Output of a DFT surrogate for materials that may not exist (not calculations):

| Crystal | Space group | Case | Functional | Result |
|---|---|---|---|---|
| K6ZrHgH4Se3 | Cmcm | - | ML-r2SCAN+rVV10 | m_h* 3.4 m0 |
| Pb7SiO16 | I-4m2 | - | ML-HSEsol | estimated energy band gap 0.57 eV |
| Sr2SiSe2S2 | Ama2 | - | ML-r2SCAN+rVV10 | average electron effective mass 0.60 m0 |
| KNO3 | Pbca | (1 0 0) slab | ML-r2SCAN+rVV10 | specific surface energy 0.26 J m⁻² |